KNi₄Sb₃O₁₂ [R3, #146] | ML-r²SCAN | estimated least direct gap slope with log volume -2.65 eV
C₁₀H₁₂FNbO₂ [P-1, #2] | ML-r²SCAN+rVV10 | estimated least direct gap slope with log volume 0.69 eV
Na₂CuGaO₄ [P2/m, #10] | ML-r²SCAN+U | estimated least direct gap slope with log volume -0.68 eV
Ti₃O₃N₂ [Cmcm, #63] | ML-r²SCAN | estimated least direct gap slope with log volume -0.58 eV